# Neural-network predictions for possibly hypothetical materials (not calculations)

Crystal, Method, Unrelaxed work of separation [J/m²]
1L-GaSe in contact with graphite, ML-r2SCAN+rVV10, 0.28
1L-phosphorene in contact with Rh(110), ML-r2SCAN+rVV10, 5.04